Estimated by a model fitted to DFT

estimated r2SCAN+rVV10 predicts that P63/m Nb3S4(10-10) on P-3m1 La2O3(0001) (remark: this method failed a lab check: work of separation) has an interfacial work of separation of 1.31 J m-2.
estimated r2SCAN+rVV10 predicts that B2 LiTl(100)/rhombohedral KNdTe2(10-11) (remark: this method failed a lab check: work of separation) has an interfacial work of separation of 0.49 J m-2.